ML-r²SCAN+rVV10 predicts that CuPd (110) in contact with B-terminated NbB2 (0001) (aluminium diboride structure) has a metal–substrate distance of 1.9 angstrom. ML-r2SCAN meta-GGA predicts that Hf2Mg3 (space group R-3m, rhombohedral) has an Im(ε) at 633 nm of 23. ML-r2SCAN meta-GGA gives Zn4PdNiLa2 (space group Cmmm, orthorhombic) a ρλ product along the least favorable axis of 29 ×10⁻¹⁶ Ω m². ML-r2SCAN meta-GGA gives ReCaBa2O6 (space group R-3, rhombohedral) an in-plane (ab) hole effective mass of 4 m_e. ML-r2SCAN meta-GGA predicts that ZnMg2TeO6 (space group R3, rhombohedral) has a highest LO phonon frequency at Γ of 750 cm^-1. ML-r2SCAN meta-GGA predicts that GaNiPr (space group Pnma, orthorhombic) has an RMS Fermi velocity of 3.1 ×10⁵ m/s. ML-r²SCAN shifted to the HSE06 gap gives Mg3Cr2O9 (space group Cmcm) a direct absorption onset at α = 1 μm⁻¹ of 3.8 eV. ML-r²SCAN with HSE06 band edges predicts that interstitial Y in Y3AlO6 (space group Cmc21) (in the growth that favours it most) (remark: further charges may be stable) has a formation energy E_f of the defect with charge -1 for a Fermi level at the top of the valence band of 12.7 eV. ML-r2SCAN meta-GGA predicts that Nb2LaCs2O7Cl (space group P4/mmm, tetragonal) has a predicted logarithmic volume derivative of the minimum direct bandgap of -0.3 eV. ML-r²SCAN+U+rVV10 shifted to the HSE06 gap predicts that Bi2TeO3Cl2 (space group P2_1/m, monoclinic) has an Abbe number (ν_d) of 18. ML-r²SCAN shifted to the HSE06 gap predicts that Nb3AcO6 (space group Immm, orthorhombic) has a Δn at 589 nm of 1.2. ML-r2SCAN meta-GGA gives RhFe (space group Pm-3m, cubic) a phonon free energy F_ph(50 K) of 33 meV atom⁻¹. ML-r²SCAN shifted to the HSE06 gap with spin–orbit coupling gives Sn2Ga4Te5 (space group P6_222, hexagonal) a direct absorption onset at α = 10 μm⁻¹ of 1.5 eV. ML-r2SCAN meta-GGA predicts that FeBe7Zr16B24 (space group F-43m, cubic) has an ε″ (interband, 0.75 eV) of 37. ML-HSE06 hybrid DFT gives Ir2K2Ge2O7 (space group P-3m1, trigonal) a predicted min. direct gap of 3.4 eV. ML-r2SCAN meta-GGA predicts that InPdMg2 (space group P4/mmm, tetragonal) has a ρ_0λ product of 11 ×10⁻¹⁶ Ω m². ML-r²SCAN+rVV10 gives LaCsSiS4 (space group P2_1/m, monoclinic) an elastic stiffness constant C12 of 11 GPa. ML-r2SCAN meta-GGA gives SnAu5Ge (space group P4/mmm, tetragonal) a CIELAB lightness L* of 86. ML-r²SCAN+U gives Mo2Fe2O7 (space group P3_212, trigonal) a specific heat at constant volume at 298 K of 0.50 kJ/(kg K). ML-r²SCAN+rVV10 gives BiBa5As2 (space group I4/mcm, tetragonal) a modulus of elasticity in tension of 46 GPa. ML-HSE06 hybrid DFT gives Ag2GeSnS4 (space group Pmn2_1, orthorhombic) an α_el of 31 Å³ per formula unit. ML-r2SCAN meta-GGA gives Mn8VHf3 (space group P3m1, trigonal) a ρ_0λ product of 38 ×10⁻¹⁶ Ω m². ML-r2SCAN meta-GGA predicts that Sr2Ni2PPt6 (space group Amm2, orthorhombic) has a maximum plasma frequency of 3.5 eV. ML-r2SCAN meta-GGA gives Sc2S3 (space group Pbcn, orthorhombic) (T = 300 K) a median lifetime of heat-carrying phonons of 10 ps. ML-r2SCAN meta-GGA gives V2CdO6 (space group C2/m, monoclinic) an effective longitudinal optical phonon frequency of 65 meV. ML-r2SCAN meta-GGA predicts that Mg2Pt5B (space group I4mm) has a minimum unscreened plasma energy over polarizations of 3.9 eV. ML-r2SCAN meta-GGA gives Hf7Ba3 (space group Amm2, orthorhombic) a resistivity scaling figure of merit ρλ for the best axis of 23 ×10⁻¹⁶ Ω m². ML-r2SCAN meta-GGA gives TiLi2Se3 (space group C2/m, monoclinic) an energy separation to the next conduction band of 0.1 eV. ML-r²SCAN+rVV10 gives hexagonal C (0001)/Ta5N6 (0001) a contact potential across the interface of 0.5 eV. ML-r2SCAN meta-GGA gives Zr2CuAg3Al2 (space group P3m1) an ε″ (interband, 1.5 eV) of 21. ML-r2SCAN meta-GGA predicts that PtRhO4 (space group I41md) has an ε″ (interband, 5 eV) of 8.0. ML-r2SCAN meta-GGA gives Pb9Mn4Ca3S16 (space group C222, orthorhombic) (T = 300 K) a cutoff frequency for 90% of the phonon heat transport of 148 cm^-1.